Estimates, from a fitted model

For each compound: ML-estimated work function [eV]; ML-estimated bulk modulus [GPa]; ML-estimated enthalpy of formation [eV/atom]; ML-estimated characteristic Debye temperature [K]; ML-estimated T_m [K]
SnCBr3O2F5 (Pm-3m, No. 221): 5.88 13 -1.3 158 388
LaSi5.94Ge0.15: 4.19 90 -0.20 455 1274
O0.1965S0.7859Te (Fm-3m, No. 225): 5.08 21 -0.12 165 596
Cs1.98K0.02S: 2.28 15 -1.3 124 913
Na2Mn3Sn3Rh2O10: 4.39 120 -1.8 391 1498